the pentamagnesium digallide/gallium nitride (0001) metal-semiconductor junction was studied in ML-r2SCAN meta-GGA, where its interfacial energy σ equals 0.77 J/m². Within ML-r2SCAN meta-GGA, barium zinc oxysulfide (space group No. 63) is found to have an average LTC at room temperature excluding isotope scattering, from r2SCAN Boltzmann transport calculations of 2.83 W m⁻¹ K⁻¹. a PbTi<sub>0.75</sub>Sn<sub>0.25</sub>O<sub>3</sub>/K<sub>0.5</sub>Ag<sub>0.5</sub>Nb<sub>0.25</sub>Sb<sub>0.75</sub>O<sub>3</sub> heterostructure on CaSnO<sub>3</sub>(001) was studied in an ML model of a dielectric-dependent hybrid with spin–orbit coupling (remark: this method failed a lab check), where its valence-band offset (PbSn<sub>0.25</sub>Ti<sub>0.75</sub>O<sub>3</sub> minus K<sub>0.5</sub>Ag<sub>0.5</sub>Nb<sub>0.25</sub>Sb<sub>0.75</sub>O<sub>3</sub>) equals 0.88 eV. The (112) surface of Mg3Pd4Al (space group I4/mmm) was studied in an ML model of the study of adsorption in HSE06+D4 (starting from r²SCAN's structures), where its adsorption energy E<sub>ads</sub> of COOH calculated using HSE06 with the D4 dispersion correction equals -1.59 eV. Pm-3m YAg(110) on P-3m1 Ag2BaS2(10-11) was studied in ML-r²SCAN+rVV10 with HSE06 band edges (remark: this method failed a lab check), where its n-type SBH equals -0.09 eV. VPt on Si(111) was studied in ML-r2SCAN meta-GGA, where its interfacial energy σ equals 0.00 J/m². LaPdSiN(001) surface (space group No. 129) was studied in ML-r2SCAN meta-GGA, where its E<sub>vac</sub> − E<sub>F</sub> equals 2.09 eV. Within ML-r²SCAN+rVV10, GaAl<sub>2</sub>Sb<sub>3</sub>(010) surface (space group No. 9) (from the bulk band edges) is found to have an ionization potential of 4.93 eV. β-Al0.75In0.25GaO3/β-Al0.75Ga1.25O3 on β-Al0.5Ga1.5O3(010) was studied in an ML model of a dielectric-dependent hybrid with spin–orbit coupling (remark: this method failed a lab check), where its valence-band offset (β-Al<sub>0.75</sub>In<sub>0.25</sub>GaO<sub>3</sub> minus β-Al<sub>0.75</sub>Ga<sub>1.25</sub>O<sub>3</sub>) equals 0.01 eV. a SrTi<sub>0.75</sub>Zr<sub>0.25</sub>O<sub>3</sub>/sodium antimonate heterostructure on NdScO<sub>3</sub>(001) was studied in an ML model of a dielectric-dependent hybrid with spin–orbit coupling (remark: this method failed a lab check), where its conduction-band offset (NaSbO<sub>3</sub> minus SrZr<sub>0.25</sub>Ti<sub>0.75</sub>O<sub>3</sub>) equals -1.51 eV. orthorhombic dicalcium silicate (100) with a L12 trinickel silicide (110) overlayer was studied in ML-r²SCAN+rVV10 with HSE06 band edges (remark: this method failed a lab check), where its n-type SBH equals 2.19 eV. Within ML-r²SCAN with HSE06 band edges, the Zr<sub>3</sub>In/SiGe(100) metal-semiconductor junction (remark: this method failed a lab check) is found to have an n-type SBH of 0.42 eV. Within ML-r²SCAN with HSE06 band edges, interstitial H in Ca3GaP3 (space group Pnma) (remark: further charges may be stable) is found to have an acceptor level (0/−) above E<sub>v</sub> of 1.03 eV. The Gd–Hf exchange defect in pyrochlore gadolinium hafnate (charge: 0) was studied in ML-r2SCAN meta-GGA, where its defect formation energy E<sub>form</sub> of a closely spaced antisite pair equals 1.70 eV. ZnGaAlSe<sub>4</sub>(102) surface (space group No. 82) (from the bulk band edges) was studied in ML-r²SCAN+rVV10, where its ionization potential equals 6.44 eV. Within ML-r2SCAN meta-GGA, Y<sub>2</sub>W<sub>3</sub>Sn (space group No. 166) is found to have an E<sub>form</sub> of -0.03 eV per atom.